formula & symmetry & functional & density [g/cm³] \\
\hline
SrPtAlO$_6$ & P312 & ML-r2SCAN meta-GGA & 5.8 \\
BiGaCrO$_7$ & P-3 & ML-r²SCAN+rVV10 & 5.6 \\
BaGaBi & P3m1 & ML-r²SCAN+rVV10 & 6.8 \\
Mg$_4$CoAg$_6$U$_6$ & Im-3m & ML-r2SCAN meta-GGA & 10 \\
RbBa$_2$Nb$_5$O$_{15}$ & Cc & ML-HSE06 hybrid DFT & 5.4 \\
Cs$_4$MgBe$_5$Se$_2$S$_6$ & P2$_1$ & ML-r²SCAN+rVV10 & 3.6 \\
Cs$_2$GeF$_4$ & P2$_1$/m & ML-r2SCAN meta-GGA & 4.1 \\
Ti$_3$NbN$_4$ & Cmmm & ML-r2SCAN meta-GGA & 6.1 \\
Ga3Cr5B2 & P4/mbm & ML-r2SCAN meta-GGA & 6.8 \\
Ni$_3$CuAl$_4$ & Im-3m & ML-r2SCAN meta-GGA & 6.1 \\
CuTi$_8$As$_4$S$_8$ & P4/mbm & ML-r2SCAN meta-GGA & 4.5 \\
monoclinic Fr2TeSeS2 & #12 & ML-r²SCAN+rVV10 & 4.9 \\
Ag$_2$Pd$_2$Al & C2/c & ML-r2SCAN meta-GGA & 10 \\
GaLaAs$_2$ & I-42d & ML-r2SCAN meta-GGA & 6.0 \\
YFe2Ga4 & I4/mmm & ML-r²SCAN+rVV10 & 7.3 \\
CsDyGeS$_4$ & P2$_1$2$_1$2$_1$ & ML-r²SCAN+rVV10 & 4.3 \\